However they are worded, all statements below give machine-learned estimates of the named method's results, not calculations or measurements. Some random noise has been added.

Property: binding energy (isolated defects minus complex) for neutral pair from neutral constituents; system: a complex of a manganese interstitial and a nickel interstitial (Mn_i–Ni_i) in cubic calcium fluoride (CaF2) (Fm-3m); surrogate HSE06 hybrid DFT value: about 0.6 eV.
In this work, the separation energy per unit area (after relaxation, impurity kept on the side that minimizes the energy) for a layer of Sn(100) on a substrate of NbO(110) with carbon at 10.0 atoms per nm² sandwiched between them (remark: this method has passed no lab check, and failed one on pairs that react) at the surrogate r²SCAN+rVV10 level is 1.2 J/m^2.
The surrogate r2SCAN meta-GGA prediction for the interfacial segregation energy (energy at the preferred interface site, taking the semiconductor interior as zero) of the NbRh₃/SiGe(100) heterointerface hosting gallium substituting for Si (remark: an idealized interface) is -0.4 eV.
Density functional theory with surrogate r²SCAN+rVV10 puts the work of separation for an interface holding a sheet density of 4.4e14 nitrogen atoms per cm² between Pd(001) and PdCoO₂(011̄2) (remark: this method has passed no lab check, and failed one on pairs that react) at 1.54 J/m^2.
In the surrogate r²SCAN+rVV10 description of Rh(001) on LaPO₄(010) with 7.0e14 atoms/cm² of hydrogen between them (remark: this method failed a lab check: a work of adhesion's change between two substrates), the impurity-modified work of separation is about 0.89 J/m^2.
